Properties predicted by machine learning for known or invented materials.

1. InRh2S4 (Fd-3m): ML-r²SCAN (remark: without LO-TO splitting) highest-frequency Γ mode without LO–TO splitting 363 cm⁻¹
2. In2P2Pd3Pt3 (C2): ML-r²SCAN (remark: without LO-TO splitting) highest-frequency Γ mode without LO–TO splitting 388 cm⁻¹
3. MoZnSF5 (P1): ML-r2SCAN+U (remark: without LO-TO splitting) highest-frequency Γ mode without LO–TO splitting 674 cm⁻¹
4. Al3O5 (C2/c): ML-PBEsol+U (remark: without LO-TO splitting) highest-frequency Γ mode without LO–TO splitting 971 cm⁻¹
5. Na2CuAsF7 (Imma): ML-r2SCAN+U (remark: without LO-TO splitting) highest-frequency Γ mode without LO–TO splitting 566 cm⁻¹
6. OsCa2K2O6 (I4mm): ML-PBEsol (remark: without LO-TO splitting) highest-frequency Γ mode without LO–TO splitting 753 cm⁻¹
7. magnesium cyanamide (MgCN2) (C2/m): ML-r²SCAN (remark: without LO-TO splitting) highest-frequency Γ mode without LO–TO splitting 2214 cm⁻¹
8. EuLaSbTiO6 (P21): ML-r2SCAN+U (remark: without LO-TO splitting) highest-frequency Γ mode without LO–TO splitting 699 cm⁻¹
9. PbY6O20P4 (P-1): ML-HSE06 (remark: without LO-TO splitting) highest-frequency Γ mode without LO–TO splitting 1128 cm⁻¹
10. OsAc2NaO6 (P21/c): ML-r²SCAN (remark: without LO-TO splitting) highest-frequency Γ mode without LO–TO splitting 704 cm⁻¹
11. LaLu3B12O24 (I41cd): ML-r²SCAN (remark: without LO-TO splitting) highest-frequency Γ mode without LO–TO splitting 1523 cm⁻¹
12. CdZnTe4 (P21/c): ML-HSEsol (remark: without LO-TO splitting) highest-frequency Γ mode without LO–TO splitting 194 cm⁻¹